ML-r²SCAN gives amorphous Ga63Ir25Sn12 oxide (remark: a learned potential made the glass) a total dielectric constant (electronic + ionic) of 12.5.